Predictions of a model fitted to DFT for possibly hypothetical materials

Cd(0001) on C40-type TaSi2(11−21); ML-r²SCAN+rVV10 (remark: this method failed a lab check); work of separation: 1.61 J/m2
NbSe2(0001) on a Ba2BiSbO6(0001) substrate; ML-r²SCAN+rVV10 (remark: this method failed a lab check); work of separation: 0.41 J/m2
ZnTe(110)/Ca4Al6O13(100) interface; ML-r²SCAN+rVV10 with HSE06 band edges; ΔE_v (ZnTe relative to Ca4Al6O13): 2.23 eV
Al3Ba/a-SiO2; ML-DFT (r2SCAN) (remark: a learned potential made the glass; this method failed a lab check); EWF: 2.94 eV
amorphous Hf49La26Fe25 oxide; ML-r²SCAN+rVV10 (remark: a learned potential made the glass); mass density ρ_m: 7.64 g/cm³
Cd in Co at 600 K; ML-DFT (r2SCAN); Gibbs free energy of grain boundary segregation: -0.67 eV
Ac2TaNb(PO4)4(SO4)2 (P1); ML-HSEsol; estimated electronic band gap: 4.25 eV
Sr0.5Pb0.5Hf0.25Ge0.75O3–YIn0.25Al0.75O3 heterointerface grown on Sr0.5Pb0.5Hf0.25Ge0.75O3(001); an ML model of a dielectric-dependent hybrid + spin-orbit coupling (remark: this method failed a lab check); ΔE_c (YAl0.75In0.25O3 relative to Sr0.5Pb0.5Hf0.25Ge0.75O3): 2.49 eV